Values estimated by a neural network for materials that may not exist

At the ML-r2SCAN+rVV10 level, amorphous Al79Hf16Si5 oxynitride with 34% N (remark: a learned potential made the glass) shows a Young's modulus of 177 GPa.

At the ML-r2SCAN+rVV10 level, amorphous Ge42Sb31Te18Se9 (remark: a learned potential made the glass) shows a Young's modulus of 36.7 GPa.

At the ML-r2SCAN+rVV10 level, a-Ti30Ge29Te41 (at.%) (remark: a learned potential made the glass) shows a Young's modulus of 44.0 GPa.

At the ML-r2SCAN+rVV10 level, amorphous Al59Si32Y9 oxide (remark: a learned potential made the glass) shows a Young's modulus of 112 GPa.

According to ML-r2SCAN+rVV10, amorphous Si83Ca10Y7 oxynitride with 45% N (remark: a learned potential made the glass) has a Young's modulus of 133 GPa.

According to ML-r2SCAN+rVV10, a-P2O5–B2O3 (73 mol% P2O5, 27 mol% B2O3) (remark: a learned potential made the glass) has a Young's modulus of 51.9 GPa.

According to ML-r²SCAN, Co43Cr14Ba6B37 amorphous alloy (at.%) (remark: a learned potential made the glass; the modulus is about 15% above a fully relaxed glass's) has a Young's modulus of 145 GPa.

According to ML-r2SCAN+rVV10, Ta66Cu34 amorphous alloy (at.%, 1.981 g/cc) (remark: a learned potential made the glass) has a Young's modulus of 132 GPa.

At the ML-r²SCAN level, Co89Fe7Hf4 amorphous alloy (at.%) (remark: a learned potential made the glass; the modulus is about 15% above a fully relaxed glass's) shows a Young's modulus of 159 GPa.

According to ML-r2SCAN+rVV10, a-Ta36Si39Se25 (at.%) (remark: a learned potential made the glass) has a Young's modulus of 100 GPa.

According to ML-r2SCAN+rVV10, a-Y82N15H3 (at.%, 2.309 g/cc) (remark: a learned potential made the glass) has a Young's modulus of 56 GPa.

At the ML-r2SCAN+rVV10 level, a-Ta2O5–HfO2–ZrO2 (29 mol% Ta2O5, 52.9 mol% HfO2, 18.1 mol% ZrO2) (remark: a learned potential made the glass) shows a Young's modulus of 119 GPa.

According to ML-r2SCAN+rVV10, a-Mg0.54Si0.46O0.71N0.5 (remark: a learned potential made the glass) has a Young's modulus of 144 GPa.

According to ML-r2SCAN+rVV10, a-Si0.82Sr0.09Al0.09O0.46N0.94 (remark: a learned potential made the glass) has a Young's modulus of 170 GPa.

At the ML-r²SCAN level, Fe41Cu20B39 amorphous alloy (at.%) (remark: a learned potential made the glass; the modulus is about 15% above a fully relaxed glass's) shows a Young's modulus of 186 GPa.

According to ML-r2SCAN+rVV10, amorphous Hf63Si21In16 oxide (remark: a learned potential made the glass) has a Young's modulus of 121 GPa.